At the ML-HSE06 hybrid DFT level, a tellurium vacancy in rhombohedral TlLuTe2 (R-3m) (remark: further charges may be stable) shows a transition level above valence band (+1/0) of 0.31 eV.
At the ML-DD-RSH-CAM level, a fluorine-for-selenium substitution in rhombohedral MoSe2 (R3m) (remark: further charges may be stable) shows a transition level above valence band (+1/0) of 0.63 eV.
According to ML-HSE06 hybrid DFT, As on Sn's site in SrSn3S4 (Pm) (remark: further charges may be stable) has a transition level above valence band (+1/0) of 0.81 eV.
At the ML-r2SCAN with HSE06 band edges level, a carbon-for-nitrogen substitution in cubic GaN (F-43m) (remark: further charges may be stable) shows a transition level above valence band (+1/0) of 0.33 eV.
At the ML-r2SCAN+rVV10 with HSE06 band edges level, an yttrium-for-aluminum substitution in monoclinic Cu2Al2Te3S (C2) (remark: further charges may be stable) shows a transition level above valence band (+1/0) of 0.01 eV.
At the ML-PBE0 level, a magnesium-for-barium substitution in trigonal Ba5Hf2W2O15 (P-3m1) (remark: further charges may be stable) shows a transition level above valence band (+1/0) of 1.16 eV.
At the ML-HSE06 hybrid DFT level, a fluorine-for-oxygen substitution in eulytite-type Bi4Ge3O12 (remark: further charges may be stable) shows a transition level above valence band (+1/0) of 3.23 eV.
According to ML-r2SCAN+rVV10 with HSE06 band edges, a palladium vacancy in monoclinic C10H8Br2N2Pd (C2/c) (remark: further charges may be stable) has a transition level above valence band (+1/0) of 0.48 eV.
According to ML-DD-RSH-CAM, an aluminum-for-beryllium substitution in cubic CdBe3S4 (P-43m) (remark: further charges may be stable) has a transition level above valence band (+1/0) of 4.25 eV.
According to ML-HSE06 hybrid DFT, a molybdenum-for-vanadium substitution in monoclinic InVO4 (P2/c) (remark: further charges may be stable) has a transition level above valence band (+1/0) of 2.44 eV.
At the ML-r2SCAN with HSE06 band edges level, a carbon-for-antimony substitution in half-Heusler TaRuSb (remark: further charges may be stable) shows a transition level above valence band (+1/0) of 0.41 eV.
According to ML-r2SCAN with HSE06 band edges, antisite selenium on the aluminum sublattice in tetragonal AgAlSe2 (I-42d) (remark: further charges may be stable) has a transition level above valence band (+1/0) of 0.74 eV.